# Properties predicted by machine learning

Formula & Symmetry & System & Functional & Remark & Result \\
\hline
CsCe3Co5F25 (cesium cerium cobalt fluoride) & No. 14 & (10-2) surface plane & ML-r2SCAN+U & - & ionization potential 7.67 eV \\
SrZnNiSb4S9 & No. 111 & - & ML-HSE06 & - & optical dielectric constant 8.5 \\
KAuPSeS2 & No. 12 & - & ML-r2SCAN and r2SCAN+rVV10 & - & optical dielectric constant 5.33 \\
ordered Cd0.5Zn0.5S & No. 33 & - & ML-r2SCAN & - & direction-averaged phonon thermal conductivity of the isotopically pure crystal at 300 K from the Boltzmann transport equation with r2SCAN 9.4 W/mK \\
single-layer MoS2 in contact with TiC (100) & - & - & ML-r2SCAN+rVV10 with HSE06 band edges & this method failed a lab check & φBn 0.49 eV \\
Co5AgTe8 (cobalt silver telluride) & No. 216 & - & ML-r2SCAN & - & modulus of rigidity (G) 31.7 GPa \\
Ga/InP (001) interface & - & - & ML-r2SCAN & - & areal energy density of the interface 0.39 J/m2 \\
Y-Rh-Au compound Y5Rh4Au & No. 123 & (001) surface plane & ML-r2SCAN & - & surface energy 1.29 J/m2 \\
Ti2GaC (0001) (P63/mmc) on Be (10-11) (P63/mmc), lattice match 4 & - & - & ML-r2SCAN+rVV10 & this method failed a lab check & work of separation 4.25 J/m2 \\
K3Rb2S5O15F5 & No. 166 & F-on-O antisite defect (F_O) & ML-r2SCAN with HSE06 band edges & further charges may be stable & trap level Et − Ev (0/-) 3.78 eV \\
BaSrLu2Sc2O8 & No. 164 & (0001) surface plane, from the bulk band edges & ML-HSE06 & - & ionization potential 4.55 eV \\
LiBi2O4 (lithium bismuth oxide) & No. 58 & (010) surface plane & ML-BEEF-vdW, on RPBE's structures & - & E_ads(H) from BEEF-vdW -1.09 eV \\